Surrogate-model predictions for possibly hypothetical materials

formula & symmetry & theory & c-axis hole mass m_h,c [m0] \\
\hline
orthorhombic Ag2CuO2 & Immm & ML-DFT (r2SCAN) & 3.2 \\